In place of calculations or measurements, all entries below give a machine-learned model's estimate of what the named method would yield. Some random noise has been added.

The pair binding energy that estimated HSE06 assigns to the Be-on-Ga substitution and a single Fe interstitial in adjacent positions in the zinc-blende GaAs lattice (remark: all defects neutral) is 1.9 eV.
Our estimated r2SCAN+rVV10 estimate of the relaxed work of adhesion for Rh(001) deposited over B at 8.9 atoms per nm² on HfO2(101) (tetragonal zirconia structure) (remark: this method failed a lab check: a work of adhesion's change between two substrates) is 2.04 J/m2.
Note that the estimated HSE06 pairwise binding energy for the Hf_Si substitutional defect and Ti at a site normally held by Si on neighbouring sites in Si (remark: all defects neutral) is 2.14 eV.
Result for the HfGe/Si(001) interface with a single S interstitial (remark: an idealized interface), estimated r2SCAN level, interfacial dopant segregation energy: -2.7 eV.
The value we adopt for the estimated HSE06 interstitial trapping energy (energy before capture minus energy after, neutral charge states throughout) of the C_i defect added to a cluster of four As substituted next to a vacancy in germanium is 0.6 eV.
With estimated HSE06, the binding energy (energy released when two neutral defects form a neutral pair) for the nearest-neighbour pair of an interstitial Co atom and F at an interstitial site in SiGe, ordered as zinc blende (the real alloy is random) is 1.0 eV.
We report the estimated r2SCAN segregation energy (negative when the best interface site is more stable than a site inside the semiconductor) for In on the Ge sublattice at the interface of Ge(001) with an overlayer of NiGa (remark: an idealized interface) as -1.0 eV.
Within the estimated HSE06 approximation, the neutral-state binding energy for a defect pair in germanium with a single Br atom replacing Ge next to the Ge vacancy takes the value 2.8 eV.
